Surrogate-model predictions for materials that may not exist

ML-r2SCAN+rVV10 predicts that La3AgSiSe7 (P63) has a c-axis hole mass mh,c of 2.28 m_0. ML-r2SCAN+rVV10 predicts that SrMg2Br3Cl3 (#141) has a c-axis hole mass mh,c of 3.9 m_0. ML-r²SCAN predicts that RaWO4 (#88) has a c-axis hole mass mh,c of 8.8 m_0. ML-r2SCAN+rVV10 predicts that CoAlS3 (#63) has a c-axis hole mass mh,c of 1.50 m_0. ML-r²SCAN predicts that Ce3ZnCrS7 (#173) has a c-axis hole mass mh,c of 16.7 m_0. ML-r²SCAN predicts that PbHg2O2 (#166) has a c-axis hole mass mh,c of 0.48 m_0. ML-r2SCAN+rVV10 gives CsLiUTe3 (Cmcm) a c-axis hole mass mh,c of 2.81 m_0. ML-r²SCAN gives CuSi3BiPtSe9 (#4) a c-axis hole mass mh,c of 2.34 m_0. ML-r2SCAN+U predicts that Mg7MnV2O10 (#12) has a c-axis hole mass mh,c of 10.2 m_0. ML-r2SCAN+rVV10 gives Y2Te3 (yttrium sesquitelluride) (#166) a c-axis hole mass mh,c of 0.258 m_0. ML-r²SCAN predicts that CdBeSe2 (#122) has a c-axis hole mass mh,c of 0.69 m_0. ML-r²SCAN gives RaZrS3 (#36) a c-axis hole mass mh,c of 0.57 m_0. ML-r2SCAN+rVV10 predicts that Mg2PH7I2O2 (P212121) has a c-axis hole mass mh,c of 4.2 m_0. ML-r²SCAN predicts that CaRa2FeH8 (P-3m1) has a c-axis hole mass mh,c of 10.9 m_0. ML-r2SCAN+rVV10 gives AuAlS2 (#72) a c-axis hole mass mh,c of 0.35 m_0. ML-r2SCAN+rVV10 gives CsYInWCl12 (#149) a c-axis hole mass mh,c of 16.7 m_0. ML-r²SCAN gives Li2Hf2Te3PtO16 (#4) a c-axis hole mass mh,c of 6.9 m_0. ML-r2SCAN+U predicts that MgMnF6 (#148) has a c-axis hole mass mh,c of 6.4 m_0. ML-r²SCAN gives ordered Mg0.5Hg0.5SO4 (#12) a c-axis hole mass mh,c of 2.91 m_0. ML-r2SCAN+rVV10 predicts that La7Am7PoRuI24 (#2) has a c-axis hole mass mh,c of 10.0 m_0. ML-r²SCAN predicts that GaNbO4 (gallium niobate) (#60) has a c-axis hole mass mh,c of 2.18 m_0. ML-r2SCAN+U predicts that GdMn2Sn2O8 (Pnma) has a c-axis hole mass mh,c of 7.7 m_0. ML-r²SCAN predicts that ordered In0.4Ga0.6N (#36) has a c-axis hole mass mh,c of 2.10 m_0. ML-r2SCAN+rVV10 gives TlTcAgOsCl9 (Pmm2) a c-axis hole mass mh,c of 6.0 m_0. ML-r2SCAN+U+rVV10 gives Cs2CdBr5Cl (#42) a c-axis hole mass mh,c of 2.56 m_0. ML-r²SCAN predicts that Li2GaAlF6 (Imm2) has a c-axis hole mass mh,c of 4.2 m_0. ML-r²SCAN predicts that ordered Hg0.5Zn0.5Se (#33) has a c-axis hole mass mh,c of 1.23 m_0. ML-r2SCAN+U predicts that CaMoGeO5 (#15) has a c-axis hole mass mh,c of 0.42 m_0. ML-r2SCAN+rVV10 predicts that RbTmMgTe3 (#107) has a c-axis hole mass mh,c of 3.5 m_0. ML-r2SCAN+rVV10 predicts that BaSrCdSe3 (#63) has a c-axis hole mass mh,c of 1.08 m_0. ML-r2SCAN+rVV10 gives K3Fe2As3 (Cmce) a c-axis hole mass mh,c of 1.38 m_0. ML-r²SCAN predicts that BaGa2SnO6 (#46) has a c-axis hole mass mh,c of 4.1 m_0.